Learned estimates of DFT results for real and hypothetical materials

Compound & Space group & Case & Functional & Remark & Result \\
\hline
cubic Sc2O3(110) covered by triclinic HfZrO4(101) [baddeleyite (-101)] & - & - & ML-r2SCAN+rVV10 & this method failed a lab check & work per unit area to separate the interface into two free surfaces 2.7 J m⁻² \\
strontium calcium oxide SrCaO4 & Im-3m & - & ML-r2SCANh & without LO-TO splitting & highest phonon wavenumber at q = 0 (without LO–TO splitting) 901 cm-1 \\
Ba11Sc3Al3WS23 & Cc & - & ML-r2SCAN and r2SCAN+rVV10 & - & static dielectric constant ε0 15 \\
Al2YAs3 & P-3m1 & - & ML-HSE06 & - & predicted band-gap energy 0.0 eV \\
amorphous As18Ge53S25Se4 & - & - & an ML model of a learned potential & - & mass density ρm 4.3 g/cm3 \\
AgCuZnSnSe4 & I-4 & Sr on Ag's site, in the growth that favours it most & ML-r2SCAN+rVV10 with HSE06 band edges & further charges may be stable & formation energy with the Fermi level at midgap 1.6 eV \\
SrLi(SAs4)2 & P-1 & - & ML-r2SCAN & without LO-TO splitting & highest phonon wavenumber at q = 0 (without LO–TO splitting) 359 cm-1 \\
HfKRbSeS2 & P2_13 & - & ML-HSE06 & - & predicted band-gap energy 3.1 eV \\
yttrium gallium oxide Y3Ga5O12 & Ia-3d & magnesium atom occupying an yttrium lattice site & ML-HSE06 & further charges may be stable & E(1-/0) - E_VBM 0.9 eV \\
magnesium beryllium sulfide Mg2BeS3 & Cc & tellurium atom occupying a magnesium lattice site & ML-r2SCAN with HSE06 band edges & further charges may be stable & E(1-/0) - E_VBM 3.0 eV \\
1L-PtSe2/NbN(100) & - & - & ML-r2SCAN+rVV10 with HSE06 band edges & this method failed a lab check & n-type barrier height 0.7 eV \\
amorphous Zr0.66Si0.34O2 & - & - & ML-r2SCAN & a learned potential made the glass & static dielectric constant ε0 15 \\
GeCl2 & Fddd & - & ML-r2SCAN+rVV10 & - & shear modulus 8 GPa \\
rubidium potassium rhenium oxide Rb3K2ReO6 & C2/m & temperature: 300 & ML-r2SCAN & - & direction-averaged phonon thermal conductivity of the isotopically pure crystal at room temperature from the Boltzmann transport equation with r2SCAN 1.4 W/m-K \\
Cd3O2Cl2 & P21/c & - & ML-HSE06 & - & predicted band-gap energy 2.5 eV \\
Tm4Zr3O12 & P-1 & - & ML-r2SCAN+rVV10 & 4f levels left out & predicted band-gap energy 4.8 eV \\
monolayer GaS on NbN(100) & - & - & ML-r2SCAN+rVV10 with HSE06 band edges & this method failed a lab check & n-type barrier height 0.3 eV \\
ScHfCr4 intermetallic & F222 & - & ML-r2SCAN & - & bulk modulus B0 72 GPa \\
Au(111) on Sb2O3(100) (valentinite structure) & - & - & ML-r2SCAN+rVV10 with HSE06 band edges & - & n-type barrier height 1.5 eV \\
TiP2O7 & P31 & Ti vacancy, in the growth that favours it most & ML-r2SCAN with HSE06 band edges & further charges may be stable & formation energy with the Fermi level at midgap 6.7 eV \\
YMg2PN4 & Pmn2_1 & calcium atom occupying an yttrium lattice site & ML-HSE06 & further charges may be stable & E(1-/0) - E_VBM 0.4 eV \\
Nb15SiNi8B9 & I4/mmm & - & ML-PBEsol & - & room-temperature resistivity 82 μΩ·cm \\
hafnium platinum iridium germanide HfPtIrGe2 & I-4m2 & - & ML-r2SCAN & - & ΔEf -0.6 eV atom⁻¹ \\
lanthanum palladium oxide La2Pd2O7 & P-1 & lanthanum vacancy diffusion, ion charge: 3, path: the easiest & ML-HSE06 on a learned potential's paths & - & barrier height for migration 2.1 eV \\
cubic Li2O(111)/rhombohedral NaRhO2(0001) heterointerface & - & - & ML-r2SCAN+rVV10 with HSE06 band edges & - & VBM of Li2O relative to NaRhO2 -1.4 eV \\
V3Mn3Ge2Si & P-62m & - & ML-r2SCAN & - & shear modulus 78 GPa \\
Zr5Sc2Hg3Ge3 & P-6m2 & (0001) surface & ML-r2SCAN & - & WF 3.5 eV \\
amorphous Sb0.5Se0.5 & - & - & ML-HSE06 & a learned potential made the glass & predicted gap without tail states 1.6 eV \\
yttrium zirconium nitride Y3ZrN4 & C2/m & (111)-oriented surface & ML-r2SCAN & - & WF 1.9 eV \\
barium cobalt silicide BaCoSi & Pnma & (101)-oriented surface & ML-r2SCAN & - & WF 2.0 eV \\
Zr3TiZn8 intermetallic & P3m1 & - & ML-r2SCAN & - & shear modulus 71 GPa \\
HfTi2Nb4 & R-3m & - & ML-PBEsol & - & shear modulus 28 GPa \\